Surrogate-model predictions

2H-WSe2, calcium in place of one tungsten atom paired with calcium replacing a tungsten atom / ML-predicted HSE06 / fixed-charge binding energy (q = -3) 0.43 eV
bixbyite In2O3, interstitial O and a single Ni interstitial side by side / surrogate HSE06 / binding energy (Fermi level at the host's own trapped hole's level) -1.13 eV
rhombohedral LaAlO3, Hf_La substitution next to lithium on the lanthanum site / ML-predicted HSE06 / binding energy with the Fermi level at the conduction band's bottom 0.21 eV
monoclinic Ga2O3, O_Ga-V_O complex / ML-predicted HSE06 / binding energy of the complex formed via O_Ga(0) + v_O(0) → O_Ga–v_O(0) 2.35 eV
ferroelectric orthorhombic HfO2, Cd on Hf's site next to N on O's site / surrogate HSE06 / complex binding energy with E_F at the host's own trapped hole's level 1.95 eV
Ge, vacancy-mediated O_Ge (V_Ge partner) with charge +1, diamond-cubic / ML-predicted HSE06 / kinetic barrier to long-range diffusion 1.48 eV
bixbyite Y2O3, Ni interstitial in the +1 charge state / ML-HSE06 / migration enthalpy 0.94 eV
wurtzite ZnO, Cu replacing a Zn atom beside As replacing an O atom / surrogate HSE06 / defect-pair binding energy for As_O(-1) + Cu_Zn(0) → As_O–Cu_Zn(-1) 0.68 eV